Estimates, from a fitted model

Each compound, then its ML-estimated Vickers hardness [GPa]
Fm-3m CoZrNbC3: 17.6
GdOs3: 7.2
Ge0.98Lu0.02: 5.6
Y5Si2.21Sb0.79: 5.3
Al0.52Ta0.48B2: 20.4
Ti3NC2: 29.9
Tb0.97Gd0.03: 0.57
K4SiGe4O12: 4.15
PrZrNb: 1.90
MgBa3As2O9: 4.74
Y5Si2.66Ge0.34: 5.4
GeW3: 12.2
NbBa5Te3Se3: 1.95
Pm-3m GdBPt3: 5.1
Co6Ta7: 14.3
Pd3MnSi: 4.57
Ag2As3O9Rb5: 1.94
Pd2MoEu2O10: 7.2
AgS4Au: 1.76
ScCrFe11: 6.1
Na2ZnSn0.98As0.02S4: 1.55
Al1.61Ga0.39O3: 18.3
Ba2Ti2Al4Si5Ge: 6.0
EuZn3P3: 4.96